# Machine-learning estimates for materials that may not exist (not first-principles results)

1. NScSi (P3m1), (10-12) face: ML-DFT-r2SCAN surface energy 1.04 J/m2
2. RbK4I4F (I4/m): ML-r2SCAN+rVV10 estimated band gap 4.53 eV
3. Au2O3 (010) [Fdd2] grown on CdZnTe2 (112) [P-4m2] [zincblende (110)]: ML-r2SCAN+rVV10 with HSE06 band edges valence offset (film less substrate) -1.02 eV
4. Nb4BeSnN2 (P-6m2): ML-DFT-r2SCAN plasma frequency 4.26 eV
5. AgGaSe2 (101) [I-42d]/MoTe2 (001) [P2_1/m]: ML-r2SCAN+rVV10 (remark: this method failed a lab check) work of separation 0.26 J/m²
6. Cs2In2As2O (C2/m), (001) surface: ML-r2SCAN+rVV10 ionization energy 2.81 eV
7. BaCoCrZn9Zr2 (Fdd2): ML-DFT-r2SCAN plasma frequency 2.09 eV
8. strontium iridium oxide SrIr2O6 (R3): ML-DFT-r2SCAN (remark: without LO-TO splitting) top optical phonon 696 cm-1
9. AgAuBr11MgRb5 (P31m): ML-r2SCAN+rVV10 mean electron mass 1.57 m_e
10. amorphous Y81H19 at 2.099 g/cm³: ML-r2SCAN+rVV10 (remark: a learned potential made the glass) Young's modulus 45.5 GPa
11. ZnF2·2H2O (C2/m): ML-r2SCAN+rVV10 mean electron mass 0.48 m_e
12. hafnium scandium niobium carbide Hf6Sc2Nb3C10 (P-1): ML-DFT-r2SCAN energy of formation -0.91 eV/atom
13. Rb2NaVSe4 (Fddd): ML-DFT-HSE06 estimated band gap 2.06 eV
14. BeIn2MgN2Se2 (Pna2_1): ML-HSE06 with spin-orbit coupling where it matters, averaged at 300 K, over all directions mean hole mass in HSE06 0.83 mₑ
15. ScIr (Pm-3m), (110) surface: ML-DFT-r2SCAN work function 4.19 eV
16. amorphous Mg30Si17Te36Se17: ML-r2SCAN+rVV10 (remark: a learned potential made the glass) density 4.04 g/cm³
17. intermetallic Sr8Pd5Ni (I-4): ML-DFT-r2SCAN plasma frequency 2.20 eV
18. manganese rhodium telluride Mn2RhTe6 (P-31m), (20-21) face: ML-DFT-PBEsol surface energy 0.43 J/m2
19. intermetallic CrRhPt (C2/m), (1 1 3) face: ML-DFT-r2SCAN work function 4.91 eV
20. CaFe2O4-type BaEr2O4, (0 0 1) face, from the bulk band edges: ML-DFT-HSE06 (remark: 4f levels left out) ionization energy 5.79 eV
21. Zn0.5625Mg0.4375S/ZnS0.5Te0.5, coherently strained to (001)-oriented Zn0.875Cd0.125Se: ML-HSE06 + spin-orbit coupling (remark: this method failed a lab check) hole barrier from the first layer into the second -1.41 eV
22. Si0.71875Ge0.28125/Si0.1875Ge0.8125, coherently strained to (001)-oriented Ge0.9Sn0.1: ML-HSE06 + spin-orbit coupling (remark: this method failed a lab check) hole barrier from the first layer into the second -0.25 eV
23. B20N40Nb6Zr (P3m1): ML-DFT-r2SCAN plasma frequency 1.37 eV
24. intermetallic CaIn3AgPt2 (Pmmn): ML-DFT-r2SCAN bulk modulus 88 GPa
25. cesium yttrium fluoride Cs3YF6 (P-3): ML-DFT-r2SCAN bulk modulus 24.8 GPa
26. C2/c ZnSiO3(110) on Pnma Ca2SiO4(100): ML-r2SCAN+rVV10 with HSE06 band edges valence offset (film less substrate) -0.89 eV
27. ordered In0.5Al0.5Se (Pnma), oxygen incorporated on the selenium sublattice: ML-r2SCAN+rVV10 with HSE06 band edges (remark: further charges may be stable) transition level above valence band (0/-1) 1.63 eV
28. lanthanum ruthenium aluminum boride LaRu2Al2B (P4/mmm), aluminum–boron anti-site defect pair, charge: 0: ML-DFT-r2SCAN energy to exchange two nearby atoms 2.73 eV
29. Ag3Cu3P2S8 (P1), bromine interstitial: an ML model of the study of a defect (r2SCAN, against HSE06's band edges) (remark: further charges may be stable) defect's formation energy in mid-gap, under the growth that favours it 2.47 eV
30. ScAlN2 (Pmc21), Mg on Al's site: ML-DD-RSH-CAM (remark: further charges may be stable) transition level above valence band (0/-1) 0.82 eV
31. Cu on Ge(110): ML-DFT-r2SCAN interface energy 1.00 J/m²
32. H6K2O6Sn (R-3), (0001) face, from the bulk band edges: ML-DFT-HSE06 ionization energy 6.09 eV